A fitted model's guesses for materials that may not exist (not first-principles results):

Calculations on amorphous As40In6Se54 with ML-r²SCAN+rVV10 (remark: a learned potential made the glass) yield a formation energy of -0.10 eV/atom.
With ML-r²SCAN+rVV10, we obtain for Sb₅₅Te₈S₃₇ glass (at.%) (remark: a learned potential made the glass) a formation energy of -0.07 eV/atom.
Calculations on (Al₂O₃)₀.₃₀₁(SiO₂)₀.₄₉₆(P₂O₅)₀.₂₀₃ glass with ML-r²SCAN+rVV10 (remark: a learned potential made the glass) yield a formation energy of -2.88 eV/atom.
With ML-r2SCAN, we obtain for non-crystalline Co₇₈W₆B₁₆ (at.%) (remark: a learned potential made the glass) a formation energy of 0.10 eV/atom.
With ML-r²SCAN+rVV10, we obtain for (La₂O₃)₀.₂₉₉(HfO₂)₀.₅₄(Al₂O₃)₀.₁₆₁ glass (remark: a learned potential made the glass) a formation energy of -3.66 eV/atom.
With ML-r²SCAN+rVV10, we obtain for amorphous Nb45Al41Ti14 oxide (remark: a learned potential made the glass) a formation energy of -3.04 eV/atom.
With ML-r²SCAN+rVV10, we obtain for Ge₄₉Si₁₅Se₃₆ glass (at.%) (remark: a learned potential made the glass) a formation energy of -0.05 eV/atom.
Calculations on amorphous B45Ni23H22Zr10 at 2.294 g/cm³ with ML-r²SCAN+rVV10 (remark: a learned potential made the glass) yield a formation energy of -0.06 eV/atom.
With ML-r²SCAN+rVV10, we obtain for In₆Ge₇₁Se₂₃ glass (at.%) (remark: a learned potential made the glass) a formation energy of 0.03 eV/atom.
Calculations on (Nb₂O₅)₀.₂₇₄(SiO₂)₀.₅₁₉(Ga₂O₃)₀.₂₀₇ glass with ML-r²SCAN+rVV10 (remark: a learned potential made the glass) yield a formation energy of -2.66 eV/atom.
With ML-r²SCAN+rVV10, we obtain for As₈Te₄₂Se₅₀ glass (at.%) (remark: a learned potential made the glass) a formation energy of 0.09 eV/atom.
Calculations on B₂₀C₄₇Te₃₃ glass (at.%, 2.629 g/cc) with ML-r²SCAN+rVV10 (remark: a learned potential made the glass) yield a formation energy of 0.34 eV/atom.
Calculations on non-crystalline Ca₆₇Zr₂₂Mg₆Pd₅ (at.%) with ML-r2SCAN (remark: a learned potential made the glass) yield a formation energy of 0.10 eV/atom.
Calculations on amorphous Fe56P29Si15 with ML-r2SCAN (remark: a learned potential made the glass) yield a formation energy of -0.12 eV/atom.
With ML-r²SCAN+rVV10, we obtain for As₃₅Te₃₂S₃₃ glass (at.%) (remark: a learned potential made the glass) a formation energy of 0.03 eV/atom.
Calculations on amorphous Si27As6Te67 with ML-r²SCAN+rVV10 (remark: a learned potential made the glass) yield a formation energy of 0.04 eV/atom.